* Ba2FeSb3O9 (space group Cmmm, no. 65), V_Ba^{×} defect, Ba-rich: ML-r²SCAN+U formation enthalpy 5.60 eV
* melt-quenched amorphous Si0.75Y0.25O1.08N0.53: ML-DFT-r2SCAN (remark: a learned potential made the glass) static relative permittivity 9.1
* CsAuCoCl (space group Cc, no. 9): ML-HSEsol predicted energy gap 1.45 eV
* Si2NCl5 (space group P21/c, no. 14): ML-r²SCAN+rVV10 predicted energy gap 5.97 eV
* ScBiO3 (space group P-1, no. 2), at 300 K: ML-DFT-r2SCAN lattice thermal conductivity κ_pure of isotopically pure material 2.45 W/(m K)
* interface of In0.5625Al0.4375As0.875Sb0.125 with In0.5Al0.5As0.5Sb0.5, coherently strained to (110)-oriented InP: ML-HSE06+SOC (remark: this method failed a lab check) conduction-band edge of In0.5Al0.5As0.5Sb0.5 above that of In0.5625Al0.4375As0.875Sb0.125 0.27 eV
* Ca3Mg3O8 (space group Cmc21, no. 36): ML-DFT-PBEsol shear modulus G 50 GPa
* FeNi2Te (space group I4/mmm, no. 139): ML-DFT-r2SCAN enthalpy of formation -0.03 eV atom⁻¹
* Gd3CBr5 (space group P-1, no. 2): ML-r²SCAN+rVV10 hole effective mass mh* 1.58 m_e
* NaYMg2F8 (space group I422): ML-DFT-r2SCAN hole effective mass mh* 8.8 m_e
* HfTe2 contact to ML HfSe2: ML-r²SCAN+rVV10 rigid work of separation 0.23 J m-2
* Ta2Mg3Se8 (space group Pbam, no. 55), V_Ta defect: ML-r²SCAN with HSE06 band edges (remark: further charges may be stable) acceptor ionization energy (0/-) 0.82 eV
* Ca2Mg2(ZrN2)N2 (space group R-3m): ML-DFT-HSE06 low-frequency dielectric constant 37.1
* amorphous B86Co14: ML-DFT-r2SCAN (remark: a learned potential made the glass) gravimetric density 5.31 g/cc
* C8H18Cu2I2N2 (space group P21/c), (12-1) surface, from the bulk band edges: ML-r²SCAN+rVV10 VBM depth below vacuum 4.63 eV
* CuCrO(SeO3)2 (space group C2/m, no. 12): ML-DFT-HSE06 high-frequency dielectric constant 3.77